Predictions of a model fitted to DFT (not calculations).

With ML-r²SCAN+rVV10, we obtain for Si2Se3(0001) (R-3, no. 148) a surface energy of 0.11 J/m2. Calculations on barium monoxide(211) (Pm-3m, no. 221) with ML-r2SCAN meta-GGA yield a surface energy of 0.45 J/m2. With ML-r2SCAN meta-GGA, we obtain for a (10-10) slab of indium molybdenum oxide (In2MoO) (P6_3/mmc, no. 194) a surface energy of 0.63 J/m2. Calculations on the (120) surface of SrTiO3 (I4/m) with ML-r2SCAN meta-GGA yield a surface energy of 1.02 J/m2. With ML-r²SCAN+rVV10, we obtain for a (20-21) slab of cesium potassium nickel arsenide (Cs2K3NiAs2) (P6_3/mmc, no. 194) a surface energy of 0.26 J/m2. With ML-r2SCAN meta-GGA, we obtain for Na2Si2S5(010) (Cmcm, no. 63) a surface energy of 0.17 J/m2. With ML-r2SCAN meta-GGA, we obtain for a (011) slab of nickel tin bismuth nitride (Ni3SnBiN3) (P2_1/c, no. 14) a surface energy of 0.61 J/m2. Calculations on a (101) slab of sodium lanthanum oxide (Na2La5O5) (C2/m, no. 12) with ML-r2SCAN meta-GGA yield a surface energy of 0.55 J/m2.